Machine-learning estimates, not calculations

CoAl(110) on Sc2Si2O7(110) (thortveitite structure); ML-predicted r²SCAN+rVV10 (remark: this method failed a lab check: a work of adhesion's change between two substrates); ideal work of separation: 0.81 J/m^2
I-4 Ni$_{3}$P(110)/Cmcm V$_{2}$B$_{3}$(111) stack; ML-predicted r²SCAN+rVV10; ideal work of separation: 3.64 J/m^2
Pm-3m LaPd$_{3}$(100)/P2$_{1}$/m ZrSe$_{3}$(001) stack; ML-predicted r²SCAN+rVV10 (remark: this method failed a lab check: work of separation); ideal work of separation: 1.62 J/m^2
P-3m1 Ti$_{2}$O(0001)/P4$_{2}$/nmc ZrO$_{2}$(001) stack; ML-predicted r²SCAN+rVV10 (remark: this method failed a lab check: work of separation); ideal work of separation: 3.65 J/m^2
Ibam Ti$_{6}$Ge$_{5}$(110)/P6$_{3}$/mmc Mg(10-10) stack; ML-predicted r²SCAN+rVV10; ideal work of separation: 1.96 J/m^2
Fm-3m BaF$_{2}$(111)/P-3m1 SrMg$_{2}$As$_{2}$(0001) stack; ML-predicted r²SCAN+rVV10; ideal work of separation: 1.24 J/m^2
P6$_{3}$/mmc Zr$_{2}$InN(0001)/Fm-3m Rh$_{2}$P(100) stack; ML-predicted r²SCAN+rVV10; ideal work of separation: 5.79 J/m^2
Pm-3m ScRh$_{3}$(100)/P4/nmm TaMoN(001) stack; ML-predicted r²SCAN+rVV10; ideal work of separation: 3.11 J/m^2